Estimated by a model fitted to DFT

{"compound": "P-62m Pd2Si(10-10) on P63/mmc C(0001)", "method": "ML-predicted r2SCAN+rVV10", "work of separation [J/m²]": 0.48}
{"compound": "P63/mmc Tl(10-11) on P63/mmc Nb2GaC(10-10)", "method": "ML-predicted r2SCAN+rVV10", "work of separation [J/m²]": 1.31}
{"compound": "cubic LaMg(110)/B3 BeTe(110)", "method": "ML-predicted r2SCAN+rVV10", "remark": "this method failed a lab check: work of separation", "work of separation [J/m²]": 1.31}
{"compound": "tetragonal MgSiAs2(001)/tetragonal Cu2ZnSiTe4(001)", "method": "ML-predicted r2SCAN+rVV10", "work of separation [J/m²]": 0.82}
{"compound": "TaN-terminated ε-TaN-structured TaN(11−21) covered by Pt3Sn(111)", "method": "ML-predicted r2SCAN+rVV10", "remark": "this method has passed no lab check, and failed one on pairs that react", "work of separation [J/m²]": 2.97}
{"compound": "cubic SrPd2(100)/hexagonal Hf3Al3C5(0001)", "method": "ML-predicted r2SCAN+rVV10", "work of separation [J/m²]": 3.09}
{"compound": "rhombohedral Zr3O(10-11)/kesterite-type Cu2ZnSnS4(100)", "method": "ML-predicted r2SCAN+rVV10", "remark": "this method failed a lab check: work of separation", "work of separation [J/m²]": 3.48}
{"compound": "antifluorite Na2O(111)/tetragonal Tb2O2Te(101)", "method": "ML-predicted r2SCAN+rVV10", "work of separation [J/m²]": 1.07}
{"compound": "hexagonal Re(0001)/cubic InP(111)B", "method": "ML-predicted r2SCAN+rVV10", "remark": "this method failed a lab check: work of separation", "work of separation [J/m²]": 3.34}
{"compound": "face-centered cubic Au(100)/orthorhombic Sr3P4(010)", "method": "ML-predicted r2SCAN+rVV10", "remark": "this method failed a lab check: work of separation", "work of separation [J/m²]": 1.42}
{"compound": "Cmcm NbB(111) on R-3m Bi(0001)", "method": "ML-predicted r2SCAN+rVV10", "work of separation [J/m²]": 1.37}
{"compound": "half-Heusler NdPdBi(110)/rhombohedral NaHoS2(10-14)", "method": "ML-predicted r2SCAN+rVV10", "work of separation [J/m²]": 0.89}
{"compound": "K(110) on TaN(10−10) (tungsten carbide structure)", "method": "ML-predicted r2SCAN+rVV10", "remark": "this method has passed no lab check, and failed one on pairs that react", "work of separation [J/m²]": 1.19}
{"compound": "monoclinic TaSe3(10-2)/monoclinic Nb2Se3(10-1)", "method": "ML-predicted r2SCAN+rVV10", "work of separation [J/m²]": 0.39}
{"compound": "P4/nmm PaAs2(001) on I-42d ZnSiAs2(100)", "method": "ML-predicted r2SCAN+rVV10", "remark": "this method failed a lab check: work of separation", "work of separation [J/m²]": 0.67}
{"compound": "R-3m PdCoO2(01-15) on Fd-3m Ge(100)", "method": "ML-predicted r2SCAN+rVV10", "remark": "this method failed a lab check: work of separation", "work of separation [J/m²]": 2.49}